Properties predicted by machine learning for materials that may not exist.

Y3Sc2TiFe2O12 in R-3
functional: ML-r²SCAN+U
hole mass (in the ab plane): 21 m_e

AmSnSbO6 in P312
functional: ML-DFT (r2SCAN)
hole mass (in the ab plane): 9 m_e

KMg4AsP2 in R-3m
functional: ML-DFT (r2SCAN)
hole mass (in the ab plane): 0.8 m_e

Fr2K5O2Br3 in I4/mmm
functional: ML-r²SCAN+rVV10
hole mass (in the ab plane): 1.3 m_e

Cs3KCdSnO5 in I-4m2
functional: ML-DFT (r2SCAN)
hole mass (in the ab plane): 5 m_e

Li2Ra2TeO6 in R-3m
functional: ML-DFT (r2SCAN)
hole mass (in the ab plane): 1.9 m_e

Ca3Cr2O7 in I4/mmm
functional: ML-r²SCAN+U
hole mass (in the ab plane): 2.1 m_e

Sr2LaIn3O8 in R3m
functional: ML-DFT (r2SCAN)
hole mass (in the ab plane): 3 m_e